Estimates, from a fitted model

For each compound: ML-estimated elastic constant C12 [gigapascals]; ML-estimated Debye temperature [kelvins]; ML-estimated atomic volume Ω [Å³]; ML-estimated polycrystalline bulk modulus [GPa]; ML-estimated melting point [kelvin]
Mn3NiNb2O9 130 470 11.28 157 1700
Ge7Mo3 (Im-3m) 100 500 15.50 162 1700
Li2TlPt2Au 90 207 15.92 120 1200
Zn0.9725Zr0.0275 (Im-3m) 45 357 15.25 83 870
BaNaF3 31 352 15.58 55 1300
CaHgF4 62 275 13.82 87 1100
Co0.8Ni0.2Si 130 592 11.19 204 1600
Zn11Pd2 66 330 14.62 105 960